Surrogate-model predictions

| compound | functional | work of separation (WoS) [J m⁻²] |
|---|---|---|
| orthorhombic Fe₃C(010) covered by cubic LuPd(110) | surrogate r2SCAN+rVV10 | 3.03 |
| I4/mcm Zr2Ni(101) on P63/mmc Tl(0001) | surrogate r2SCAN+rVV10 | 1.99 |